Surrogate-model predictions

| Crystal | Theory | Remark | Result |
|---|---|---|---|
| LaGa₂(0001) covered by HoHg(111) | ML-predicted r2SCAN+rVV10 | - | work of separation (WoS) 2.44 J/m2 |
| Im-3m Cr(100) on R-3m RbTbSe2(10-11) | ML-predicted r2SCAN+rVV10 | this method failed a lab check: work of separation | work of separation (WoS) 0.88 J/m2 |
| Cu₃PSe₄(010) covered by Cs₂S₃(110) | ML-predicted r2SCAN+rVV10 | - | work of separation (WoS) 0.35 J/m2 |
| CaI₂(0001) covered by SiB₃(110) | ML-predicted r2SCAN+rVV10 | - | work of separation (WoS) 0.26 J/m2 |
| V₃B₂(100) covered by HgIn(101̄4) | ML-predicted r2SCAN+rVV10 | - | work of separation (WoS) 2.67 J/m2 |
| Ir₃Ge₇(100) covered by NbC(100) | ML-predicted r2SCAN+rVV10 | - | work of separation (WoS) 1.57 J/m2 |
| Pbam Ru5Si3(010) on P21/m Bi2In4S9(100) | ML-predicted r2SCAN+rVV10 | this method failed a lab check: work of separation | work of separation (WoS) 1.44 J/m2 |
| CrB-structured NbB(010) with a Ga(010) overlayer | ML-predicted r2SCAN+rVV10 | this method has passed no lab check, and failed one on pairs that react | interfacial cleavage energy 3.35 J/m2 |
| P63/mmc MnSb(10-11) on Cmcm YGe(010) | ML-predicted r2SCAN+rVV10 | - | work of separation (WoS) 2.04 J/m2 |
| α-MoB-structured MoB(112) with a Nb(110) overlayer | ML-predicted r2SCAN+rVV10 | this method has passed no lab check, and failed one on pairs that react | interfacial cleavage energy 4.77 J/m2 |
| Cccm SrGa2Te4(010) on P-3m1 La2O3(0001) | ML-predicted r2SCAN+rVV10 | - | work of separation (WoS) 0.6 J/m2 |
| Ti₂AlN(0001) covered by V₃Sn(111) | ML-predicted r2SCAN+rVV10 | - | work of separation (WoS) 4.2 J/m2 |
| I41md TaP(103) on P21/m PbTi3O7(001) | ML-predicted r2SCAN+rVV10 | this method failed a lab check: work of separation | work of separation (WoS) 1.06 J/m2 |
| TiO₂(101) [P4₂/mnm] covered by CuInSe₂(101) | ML-predicted r2SCAN+rVV10 | - | work of separation (WoS) 0.42 J/m2 |
| CuTe(001) covered by Mo₃B₂(100) | ML-predicted r2SCAN+rVV10 | - | work of separation (WoS) 2.09 J/m2 |
| Pb₂O₃(101̄) covered by ThOTe(001) | ML-predicted r2SCAN+rVV10 | - | work of separation (WoS) 0.33 J/m2 |
| KBrO₃(112̄0) covered by Mg₂Ge(111) | ML-predicted r2SCAN+rVV10 | - | work of separation (WoS) 0.91 J/m2 |
| P63/mcm Nb5N6(10-10) on Fd-3m C(110) | ML-predicted r2SCAN+rVV10 | this method failed a lab check: work of separation | work of separation (WoS) 4.48 J/m2 |
| Fm-3m TaC(100) on Pmmn CuTe(001) | ML-predicted r2SCAN+rVV10 | - | work of separation (WoS) 0.87 J/m2 |
| Pt₂Si(101) covered by CrB₄(001) | ML-predicted r2SCAN+rVV10 | - | work of separation (WoS) 3.23 J/m2 |
| P63/mmc Mo2GaC(0001) on P-3m1 MgO2H2(0001) | ML-predicted r2SCAN+rVV10 | this method failed a lab check: work of separation | work of separation (WoS) 0.77 J/m2 |
| BaZrO₃(100) covered by BaNb₄O₆(001) | ML-predicted r2SCAN+rVV10 | this method failed a lab check: work of separation | work of separation (WoS) 2.65 J/m2 |
| Tc(101̄0) covered by Nb(110) | ML-predicted r2SCAN+rVV10 | - | work of separation (WoS) 5.19 J/m2 |
| YNbO₄(221̄) covered by MgBr₂(0001) | ML-predicted r2SCAN+rVV10 | - | work of separation (WoS) 0.24 J/m2 |